## tetragonal AsHfRh$_5$ in P4/mmm
ML-r2SCAN results
shear wave velocity: 2.93 km s⁻¹

## YAg5Al7 in Imm2
ML-r2SCAN results
shear wave velocity: 3.03 km s⁻¹

## triclinic As$_2$Bi$_2$In$_8$S$_9$Se$_9$ in P$\bar{1}$
ML-r²SCAN+rVV10 results
shear wave velocity: 1.76 km s⁻¹

## monoclinic Bi$_2$O$_5$Zr in P2$_1$/c
ML-r2SCAN results
shear wave velocity: 2.24 km s⁻¹